Machine-learning estimates, not calculations

Within estimated HSE06, a vanadium dopant on a carbon site paired with a cobalt dopant on a silicon site in 4H-SiC (space group #186) is found to have a pairing energy for Co<sub>Si</sub>[0] + vanadium<sub>C</sub>[+1] -> (Co<sub>Si</sub>–vanadium<sub>C</sub>)[+1] (> 0 is attractive) of 1.58 eV.